Estimates, from a fitted model

Columns: ML-estimated band-gap energy [eV]; ML-estimated thermal conductivity k [W m⁻¹ K⁻¹]; ML-estimated characteristic Debye temperature [K]; ML-estimated average volume per atom [Å³]
orthorhombic Ge0.8Si0.2O2 (Pbcn) is 5.16, 14.4, 774, 8.91
Si0.18Ge0.82 is 0.92, 20.7, 393, 22.1
MnEu2Ge2Se6O is 2.00, 1.05, 200, 25.6
Bi2NiO4 is 2.48, 2.00, 252, 14.70
TaNdBa2O6 is 4.36, 1.98, 355, 15.78
ReTl2I6 is 1.40, 0.55, 96.5, 37.1
Sr0.82La1.18RhO4 is 1.69, 2.28, 393, 13.91
Na6P4Zn3S16 is 3.33, 1.29, 262, 22.4
EuZnGeSe4 is 2.15, 1.17, 207, 26.3
Er2Te4Se14S is 1.24, 0.59, 168, 27.7
CsLi0.1W1.9O6 is 3.31, 1.94, 289, 15.62
Gd2Sm2SeCl10 is 4.17, 0.92, 220, 24.7
Sb3Te4ClO15 is 3.83, 2.04, 274, 15.08
Cd4EuB3O10 is 3.11, 3.08, 367, 12.00
Rb1.95Tb0.05Co3S4 is 1.09, 1.67, 226, 22.5
CeRbSiSe4 is 2.36, 0.89, 180, 29.7
Pb0.8Cd0.2I2 (P63mc) is 2.51, 0.346, 104, 39.8
YP1.9As0.1ClO4 is 4.32, 2.49, 316, 17.48
AgIn2Se0.9Te3.1 is 0.84, 0.74, 160, 32.0
Se3As0.6Sb1.4 is 1.21, 0.74, 179, 26.6
LaFe0.22Ba0.78NiO4 is 1.76, 3.28, 364, 13.43
cubic Zn0.37Mg0.63S (F-43m) is 4.41, 6.1, 354, 21.4
LiK2PO4 is 6.79, 1.34, 390, 14.14
Mo0.3W0.7S2 is 2.05, 81, 274, 17.77
MnTaSe2N is 0.92, 3.39, 216, 18.06
K2Sn0.68Ge0.32As2S6 is 1.97, 0.91, 211, 25.8
YHo0.8Er0.2S3 is 2.27, 1.33, 295, 22.6
LaCrTeO6 is 2.98, 4.39, 435, 13.24
RbSbO2 is 2.96, 1.55, 201, 21.0
Cu2.97Ag0.03N is 1.26, 5.5, 320, 13.85
SrZn1.25Cd3.75P4 is 1.24, 1.96, 280, 22.0
Ta0.01Sr2Nb1.99O7 is 3.94, 1.39, 425, 13.64